Estimates, from a fitted model

For each compound: ML-estimated average volume per atom [Å³]; ML-estimated incompressibility [GPa]; ML-estimated thermal conductivity [W/mK]
C2/c CrSbH$_6$C$_4$Cs$_2$Br$_5$: 22 11.6 1.00
CsCr$_{0.2}$Yb$_{0.8}$Se$_2$: 32 30.8 0.74
Na$_3$Mn$_6$BrO$_{10}$: 12.4 87 2.63
La2SmMgSn: 31 45.6 3.21
Ba$_3$P(BO$_3$)$_3$: 14.2 68 2.15
NiH$_4$Te$_6$N$_2$I$_2$: 24 20.4 1.10
KNi$_2$P$_2$HO$_8$: 11.5 66 3.07
Be8B5N10Cl: 9.0 156 14.1
CaAgP$_3$O$_9$: 13.2 62 1.39
YbCu$_3$H$_6$O$_6$F$_3$: 9.7 67 2.37
Er$_3$ScS$_6$: 22 78 1.66
PrH$_6$S$_2$NO$_9$: 10.4 33.5 0.92
Li$_4$GeSe$_4$: 22 29.5 1.95
BaCdNiS3: 23 48.6 0.98
LiTeAsH$_8$O$_{10}$: 9.7 32.1 1.43
BAsH$_9$C$_6$Br$_3$: 13.8 9.3 1.65
PrScS$_2$O: 18.8 100 2.04
I-42m Ba2ZnSi4Al2O14: 13.9 90 1.99
Rb$_2$Cr$_4$ZnH$_4$O$_{16}$: 14.2 26.4 1.42
Sm2H11C4V2O14: 9.9 51 1.79
RbB$_{10}$H$_{13}$C: 10.3 15.7 2.34
Sn$_3$GeSe$_4$: 26 34.8 0.87
Li$_4$Ce$_2$C$_5$O$_{15}$: 10.8 72 2.62
Sb1.7Bi0.3: 31 39.5 11.0